Learned estimates of DFT results for known or invented materials (not simulated directly)

La2FeZn2 intermetallic in C2/m, monoclinic was studied in ML-r2SCAN, where its plasma frequency equals 1.97 eV.
Within ML-r2SCAN, Sr3Ag2Sn4 intermetallic in C2/m, monoclinic is found to have a plasma frequency of 2.93 eV.
Sr2Zn3Al intermetallic in Fmmm, orthorhombic was studied in ML-r2SCAN, where its plasma frequency equals 4.27 eV.
Within ML-r2SCAN, Hf4PtGe (hafnium platinum germanide) in P4/mcc, tetragonal is found to have a plasma frequency of 2.84 eV.
Within ML-r2SCAN, Zr3Fe2Co intermetallic in P4/mmm, tetragonal is found to have a plasma frequency of 4.21 eV.
Within ML-r2SCAN, Ca6Pd5Ag in Cmmm is found to have a plasma frequency of 4.49 eV.
YRhAgGa2 intermetallic in R-3, rhombohedral was studied in ML-r2SCAN, where its plasma frequency equals 3.98 eV.
YMg5Ti3Cr15Ge7 in Amm2 was studied in ML-r2SCAN, where its plasma frequency equals 1.63 eV.
Sc2Cr2C3 (scandium chromium carbide) in Pm-3m, cubic was studied in ML-r2SCAN, where its plasma frequency equals 2.39 eV.
Within ML-r2SCAN, TaCoGa5 intermetallic in P4/mmm, tetragonal is found to have a plasma frequency of 5.22 eV.
CuBiSb2 (copper bismuth antimonide) in P-3, trigonal was studied in ML-r2SCAN+rVV10, where its plasma frequency equals 4.85 eV.
Within ML-r2SCAN, La8Mn5Al12Fe15 intermetallic in Pbam, orthorhombic is found to have a plasma frequency of 1.56 eV.
Y2Pd4MgSn intermetallic in P-3m1, trigonal was studied in ML-r2SCAN, where its plasma frequency equals 4.99 eV.
Within ML-r2SCAN, TaMoAu intermetallic in P2_1/m, monoclinic is found to have a plasma frequency of 4.04 eV.
La10Al6Si3Ir11 in R-3m, rhombohedral was studied in ML-r2SCAN, where its plasma frequency equals 2.16 eV.
Within ML-r2SCAN, AlGa5Ni6 intermetallic in Immm, orthorhombic is found to have a plasma frequency of 6.63 eV.